Surrogate-model predictions

Formula; Symmetry; System; Functional; Remark; Result
cubic In2O3; -; Zn on In's site next to interstitial N; estimated HSE06; shallow levels aren't counted; ε(+2/+1) − E_V 0.96 eV
GaSb; F-43m; Ge(Ga) diffusing via V(Ga) [0], zinc-blende; ML-r2SCAN; -; migration barrier 1.57 eV